1. MnF6 [P-1]: ML-r2SCAN+U electron band mass 6.0 m_0
2. triclinic Ni2Mn3WAs6O24 [P1, #1]: ML-r2SCAN+U electron band mass 2.45 m_0
3. orthorhombic LiSrF4 [Cmmm, #65]: ML-DFT-r2SCAN electron band mass 7.9 m_0
4. monoclinic Ca6Sr11Sb12 [C2/m, #12]: ML-r2SCAN+rVV10 electron band mass 1.07 m_0
5. monoclinic CoCuBi2O6 [P21/m, #11]: ML-r2SCAN+U electron band mass 2.53 m_0
6. Ruddlesden–Popper Zr2Ba3O7: ML-DFT-r2SCAN electron band mass 0.62 m_0
7. orthorhombic Pd3Bi2La2O12 [Fmm2, #42]: ML-DFT-r2SCAN electron band mass 0.92 m_0
8. monoclinic CoZnCaSr2O7 [P21/c, #14]: ML-r2SCAN+U electron band mass 2.76 m_0